Neural-network predictions for materials that may not exist:

We ran ML-r2SCAN on Mg₂Al₃Zn₄Si₃Ir₃ (R3̄m) and found that its intraband plasma frequency is 4.45 eV.